Estimates, from a fitted model

For each compound: ML-estimated bandgap [eV]; ML-estimated enthalpy of formation [eV atom⁻¹]; ML-estimated volume per atom [Å³]; ML-estimated high-frequency permittivity; ML-estimated shear modulus [gigapascals]
Rb₂SrSnO₄: 3.85 -2.2 17.2 3.31 40.5
Sr4InKS6: 3.19 -2.0 26 4.54 25.0
RbPbI₂Br: 2.11 -1.1 41 4.78 7.1
Cs₂Ag₀.₉₅Na₀.₀₅SbBr₆: 2.16 -1.2 36 4.96 9.1
Ta2Ca4S6O21: 4.42 -2.3 13.5 3.06 24.9
Cs3PrP2O8: 6.60 -2.9 18.1 2.82 22.9
Ba₂VWO₆: 0.61 -2.8 13.1 7.6 81
CuRh₀.₉₉Mn₀.₀₁O₂ (No. 166): 1.97 -0.8 11.7 8.2 47.7